Rough figures, taken from calculations and perturbed at random.

Approximate HSE06 hybrid DFT | the H interstitial at the interface between Si₀.₅Ge₀.₅ and the Si(001) substrate (1.69×10¹⁴ per cm²) (remark: the alloy is an ordered stand-in) | interfacial segregation energy (Si bulk reference) | 0.03 eV
According to approximate r2SCAN meta-GGA, the segregation energy E_seg from the Si₀.₂₅Ge₀.₇₅ interior for Ge on (001)-oriented Si₀.₂₅Ge₀.₇₅ with As occupying Ge or Si lattice sites at the interface (0.79×10¹⁴ per cm²) (remark: the alloy is an ordered stand-in) equals 0.0 eV.
The approximate HSE06 hybrid DFT functional places the segregation energy E_seg from the InP interior for S in place of As or P at the interface of In0.5Al0.5As on InP(001) (1.43×10¹⁴ per cm²) at -0.02 eV.
The approximate r2SCAN meta-GGA data give the interfacial segregation energy (Si bulk reference) for Te in place of Ge or Si at the interface of Si0.5Ge0.5 on Si(111) (0.65×10¹⁴ per cm²) (remark: the alloy is an ordered stand-in) as -0.03 eV.
The approximate r2SCAN meta-GGA prediction for the segregation energy E_seg from the GaAs interior of Mn in place of Al or Ga at the interface of Al0.25Ga0.75As on GaAs(001) (1.56×10¹⁴ per cm²) is 0.07 eV.
[approximate HSE06 hybrid DFT] The interfacial segregation energy (Si bulk reference) for H as an interstitial at the interface of Si0.75Ge0.25 on Si(001) (1.69×10¹⁴ per cm²) (remark: the alloy is an ordered stand-in) is about 0.02 eV.
In approximate r2SCAN meta-GGA, the interfacial segregation energy (Si bulk reference) associated with interstitial sodium at the interface of germanium grown on (001)-oriented silicon (0.84×10¹⁴ per cm²) is about -0.4 eV.
In the case of the Al₀.₂₅Ga₀.₇₅N/GaN(0001) heterostructure with an interfacial N atom replaced by Se (2.85×10¹⁴ per cm²), the segregation energy E_seg from the Al₀.₂₅Ga₀.₇₅N interior from approximate HSE06 hybrid DFT is -0.15 eV.
